Rough figures, taken from calculations and perturbed at random

approximate HSE06 gives La migration by the interstitial mechanism in Al2O3 (R-3c) (corundum, charge +3) (remark: r2SCAN's barrier changed by -0.49 eV from the smaller supercell to the larger, so it may not be converged in the cell's size; In r2SCAN a form with the displaced host atom further from the guest, or the host further rearranged, lies up to 0.6 eV below the lowest compact form) a 3D migration barrier of 4.65 eV.